Estimates from a network trained on simulations (not first-principles results)

Formula, Functional, Remark, Estimated Tauc gap [eV]
amorphous Si0.52Zn0.48Ox, ML-r2SCAN with HSE06's shift, a learned potential made the glass; this method failed a lab check, 4.16
amorphous Te0.67W0.17Sb0.16, ML-r2SCAN with HSE06's shift, a learned potential made the glass; this method failed a lab check, 0.87
amorphous Hf0.61Zr0.29Y0.1Ox, ML-r2SCAN with HSE06's shift, a learned potential made the glass; this method failed a lab check, 5.28
amorphous Al54Ge46 oxynitride with 42% N, ML-r2SCAN with HSE06's shift, a learned potential made the glass; this method failed a lab check, 3.87
amorphous W0.71La0.18Sr0.11Ox, ML-r2SCAN with HSE06's shift, a learned potential made the glass; this method failed a lab check, 4.36
amorphous Sn0.51In0.3Hf0.19Ox, ML-r2SCAN with HSE06's shift, a learned potential made the glass; this method failed a lab check, 2.73
amorphous Si37Ti36B27 oxide, ML-r2SCAN with HSE06's shift, a learned potential made the glass; this method failed a lab check, 4.62
amorphous Al0.85Li0.15Ox, ML-r2SCAN with HSE06's shift, a learned potential made the glass; this method failed a lab check, 5.55